# Values estimated by a neural network for real and hypothetical materials

crystal	symmetry	system	theory	remark	transition level below conduction band (0/-1) [eV]
NaScAs2O7	R-3m	F on O's site	ML-HSE06	further charges may be stable	2.40
V₂Mg₂O₇	P2₁/c	point defect Mn_Mg	ML-r2SCAN with HSE06 band edges	further charges may be stable	0.47
Bi₄Te₃Se₃	Cm	point defect V_Bi	ML-r2SCAN with HSE06 band edges	further charges may be stable	0.61
C₁₂H₂₈BrN	I4̄	point defect V_C	ML-HSE06	further charges may be stable	1.98
Li₃NaSiO₄	I4₁/a	point defect N_O	ML-HSE06	further charges may be stable	3.30
YOF	R3̄m	point defect Mg_Y	ML-HSE06	further charges may be stable	5.34
HfCa₆O₈	Fm3̄m	point defect H_O	ML-HSE06	further charges may be stable	1.21
MoWSe₄	P6̄m2	point defect Ni_W	ML-HSE06	further charges may be stable	0.74